crystal; space group; method; reflectance (550 nm) [%]
rhombohedral Au₂BiSn; No. 146; ML-r²SCAN; 75.5
orthorhombic La₂Ni₃Rh; No. 25; ML-r²SCAN; 57.9
Ag5Al4Ga; P4/mmm; ML-r²SCAN; 75.6
monoclinic Au₃Cu₆Ge; No. 11; ML-r²SCAN; 66.5
Ba3Cu2Ga3; C2/m; ML-r²SCAN; 54.4
Ca2In3Ga4; P-1; ML-r²SCAN; 67.2
orthorhombic Au₃Ba₂Mg; No. 25; ML-r²SCAN; 50.8
monoclinic Ag₅Au₃Ba₂₅Co₂; No. 11; ML-r²SCAN; 56.2
CeTi4Co3; P4/mbm; ML-r²SCAN; 55.4
tetragonal Au₇MoNbTaZn₂; No. 123; ML-r²SCAN; 56.0
cubic In₂MnZn; No. 216; ML-r²SCAN; 67.7
orthorhombic Ac₅AuSe₄; No. 71; ML-r2SCAN+rVV10; 23.2